Estimated by a model fitted to DFT

We ran estimated HSE06 on a H_i interstitial beside P in place of one Si atom in α-quartz SiO2 and found that its binding energy (positive if they attract) (P_Si(+1) + H_i(-1) → P_Si–H_i(0)) is 2.45 eV.
We ran ML-estimated HSE06 on the +3 state of I_O + V_O complex in ZrO2 (tetragonal) and found that its migration energy is 2.08 eV.
When Ba at a Ga site paired with Zn on the Ga site in monoclinic Ga2O3 is calculated with ML-predicted HSE06 (remark: shallow levels aren't counted), the transition level for +1/0 relative to the VBM is 0.78 eV.
We ran surrogate HSE06 on the Cl_O-Ni_i pair in cubic Y2O3 [Ia-3] (remark: shallow levels aren't counted) and found that its transition level above valence band (+3/+2) is 1.66 eV.
We ran ML-estimated HSE06 on the interstitial Cr atom [+1] in bulk 2H-WSe2 and found that its migration barrier is 0.92 eV.
When interstitial Sb diffusion in ZrSiO4 [I41/amd] (zircon-type, charge +3) is calculated with ML-predicted r2SCAN, the long-range migration barrier is 1.55 eV.
When the +3 state of diffusing Re interstitials in Cu2O [Pn-3m] (cuprite) is calculated with estimated r2SCAN, the migration energy is 1.29 eV.
We ran ML-predicted HSE06 on a nearest-neighbor pair of a Mn_i interstitial and an extra, interstitial copper atom in hafnon, HfSiO4 (remark: shallow levels aren't counted) and found that its transition level for +1/0 relative to the VBM is 5 eV.
When the first-neighbour pair formed by Lu occupying one Hf site and one O atom in an interstitial position in baddeleyite-type HfO2 is calculated with ML-predicted HSE06, the complex binding energy, Lu_Hf(-1) + O_i(0) → Lu_Hf–O_i(-1) is 0.3 eV.
When a Re_In substitution beside a K atom occupying a Ga site in InGaZnO4 [P2/m] (an ordered alloy) is calculated with estimated HSE06, the energy gain upon K_Ga(-2) + Re_In(+4) → K_Ga–Re_In(+2) is 2.34 eV.
When La on Hf's site next to Ti on Zr's site in HfZrO4 [Pc] (an ordered alloy) is calculated with estimated HSE06, the binding energy, neutral complex from neutral partners is 0.34 eV.
We ran ML-estimated HSE06 on the Be_Si-P_N complex in sinoite (Si2N2O) (remark: shallow levels aren't counted) and found that its +1/0 level relative to the VBM is 1.73 eV.
We ran surrogate HSE06 on the In_La-C_i complex in rhombohedral LaAlO3 and found that its charge-conserving binding energy for In_La(0) + C_i(+4) → In_La–C_i(+4) is 0.9 eV.
We ran surrogate HSE06 on S on O's site next to a vacancy of O in c-In2O3 (remark: shallow levels aren't counted) and found that its +4/+2 level, VBM-referenced is 0.95 eV.
We ran surrogate HSE06 on F replacing an O atom paired with Sr replacing a Sc atom in cubic Sc2O3 [Ia-3] and found that its binding energy associated with F_O(+1) + Sr_Sc(+1) → F_O–Sr_Sc(+2) is 0.22 eV.
When a single Al atom replacing Ga with Lu occupying one Ga site as its nearest neighbour in wurtzite GaN [P63mc] is calculated with estimated HSE06, the pair binding energy (Al_Ga(0) + Lu_Ga(0) → Al_Ga–Lu_Ga(0)) is 0.02 eV.
When a chlorine interstitial next to a H_i interstitial in tetragonal SnO is calculated with estimated HSE06, the energy lowering upon pairing, Cl_i(-1) + H_i(+1) → Cl_i–H_i(0) is 0.79 eV.
When Li migration by the vacancy mechanism in BAs [F-43m] (zinc-blende, on B's site, paired with a vacancy of B, charge +1) is calculated with surrogate HSE06, the long-range migration barrier is 3.28 eV.
We ran ML-estimated r2SCAN on Mg migration by the interstitial mechanism in Ge [Fd-3m] (diamond-cubic, charge 0) and found that its energy barrier for diffusion (excluding formation) is 1.12 eV.
When the Ga_C substitutional defect immediately neighbouring the Mg_C substitutional defect in diamond is calculated with ML-HSE06, the complex binding energy for total charge +1 is 4.49 eV.
We ran estimated HSE06 on B on the Ca site next to substitutional Lu on the Ca sublattice in cubic CaF2 (remark: shallow levels aren't counted) and found that its E(+3/+2) − E_VBM is 0.43 eV.
We ran ML-estimated r2SCAN on the interstitial Ge atom with charge -2 in ZnTe [F-43m] (zinc-blende) and found that its energy barrier for diffusion (excluding formation) is 0.77 eV.
When the Be_Al-Y_Al pair in corundum (Al2O3) is calculated with ML-estimated HSE06, the E_B (neutral) is 0.51 eV.
When the Zn_B-Zr_B complex in h-BN is calculated with ML-predicted HSE06 (remark: shallow levels aren't counted), the transition level above valence band (0/-1) is 4.5 eV.